La1 Mg1 Pt4 in F-43m, cubic
functional: ML-r2SCAN
estimated bandgap energy: 0.0 eV

As3 Hf1 Na5 in P21/c, monoclinic, vacant As site
functional: ML-DD-RSH-CAM
remark: further charges may be stable
donor level (+1/0) above E_v: 1.7 eV

AcPO4 in P21/c, interstitial O
functional: ML-HSE06
remark: further charges may be stable
donor level (+1/0) above E_v: 1.1 eV

F10 Rb1 Y3 in Fm-3m, cubic, vacant F site
functional: ML-r2SCAN with HSE06 band edges
remark: further charges may be stable
acceptor level (0/−1) above E_v: 8.2 eV

TiTaRh in Cmcm
functional: ML-r2SCAN
unscreened plasma frequency: 4.3 eV

K2Cd3Te4 in Ibam, temperature: 300
functional: ML-r2SCAN+rVV10
directionally averaged lattice thermal conductivity κ_l at 300 K for a monoisotopic composition (Peierls–Boltzmann equation, r2SCAN): 0.5 W m-1 K-1

rock-salt NaI(100) on top of CoBS2(101) (I-42d)
functional: ML-r2SCAN+rVV10 with HSE06 band edges
valence band lineup (NaI measured from CoBS2): -1.3 eV

Co2 Cu1 Ge3 Y2 in Amm2, orthorhombic
functional: ML-r2SCAN
unscreened plasma frequency: 2.7 eV